Rh4Mg3 (space group I4/mmm, tetragonal) | ML-DFT (r2SCAN) | lowest principal unscreened plasma frequency 3.06 eV